A fitted model's guesses:

ML-r²SCAN+rVV10 with HSE06 band edges run on Ti3AlN(100) on cubic LaAlO3(110) (remark: this method failed a lab check) finished: electron barrier = 0.55 eV
ML-r²SCAN+rVV10 with HSE06 band edges run on Fm-3m TaC(100) on P63/mmc MoSe2(0001) (remark: this method failed a lab check) finished: electron barrier = 0.30 eV
ML-r²SCAN+rVV10 with HSE06 band edges run on R-3m Sb(01-15) on F-43m InSb(100) (remark: this method failed a lab check) finished: electron barrier = -0.04 eV
ML-r²SCAN+rVV10 with HSE06 band edges run on P63/mmc Ti2InN(0001) on Ibam SiS2(010) (remark: this method failed a lab check) finished: electron barrier = 2.14 eV
ML-r²SCAN+rVV10 with HSE06 band edges run on ScSb(100) on YF3(111) (remark: this method failed a lab check) finished: electron barrier = 3.22 eV
ML-r²SCAN+rVV10 with HSE06 band edges run on TmAu(111) on Ge(111) (remark: this method failed a lab check; 4f levels left out) finished: electron barrier = 0.52 eV
ML-r²SCAN+rVV10 with HSE06 band edges run on NiAl(111) on KLaS2(0001) (remark: this method failed a lab check) finished: electron barrier = 2.68 eV
ML-r²SCAN+rVV10 with HSE06 band edges run on YB6(111) on BiI3(0001) (remark: this method failed a lab check) finished: electron barrier = -0.39 eV
ML-r²SCAN+rVV10 with HSE06 band edges run on Cu(100) on MgGeP2(110) (remark: this method failed a lab check) finished: electron barrier = 0.90 eV
ML-r²SCAN+rVV10 with HSE06 band edges run on Bi4Se3(0001) on MgF2(101), lattice match 2 (remark: this method failed a lab check) finished: electron barrier = 3.49 eV
ML-r²SCAN+rVV10 with HSE06 band edges run on YGe(010) on trigonal SiO2(10-10) (remark: this method failed a lab check) finished: electron barrier = 2.95 eV
ML-r²SCAN+rVV10 with HSE06 band edges run on CuAu(101) on MoSe2(0001) (remark: this method failed a lab check) finished: electron barrier = 0.50 eV
ML-r²SCAN+rVV10 with HSE06 band edges run on Ti5Si3(10-11) on BAs(110), lattice match 3 (remark: this method failed a lab check) finished: electron barrier = 1.21 eV
ML-r²SCAN+rVV10 with HSE06 band edges run on NiAl(110) on triclinic HfZrO4(001) [baddeleyite (001)] (remark: this method failed a lab check) finished: electron barrier = 1.29 eV
ML-r²SCAN+rVV10 with HSE06 band edges run on Ni3B(010) on InGaO3(0001) (remark: this method failed a lab check) finished: electron barrier = 0.14 eV
ML-r²SCAN+rVV10 with HSE06 band edges run on TaNi3(010) on Bi2O2Te(112) (remark: this method failed a lab check) finished: electron barrier = -0.49 eV